Estimates, from a fitted model

For each compound: ML-estimated melting point T_m [K]; ML-estimated Debye θ [kelvin]; ML-estimated bulk modulus B [GPa]
Ba3As2 is 1597 175 33.5
Y26Sn9Ru8 (P4/mbm) is 1512 245 69
TiO3 (P63/mmc) is 1218 503 77
LuMnC2 is 2207 486 174
Li2La2EuS5 is 1651 298 56
Cs3LaF6 is 1155 174 26.0
KYGaBr7 is 692 133 11.7
MnCd5 is 768 200 56
Ti3Sn2Hg is 1539 303 105
Br4WO is 516 132 15.8
NiPb2 is 797 166 71
PPd2 is 1234 199 151
Dy26Co8Sn9 is 1375 216 63
HCSeN is 369 180 9.8
KIn is 790 163 17.2
K3LaCl6 is 939 195 17.4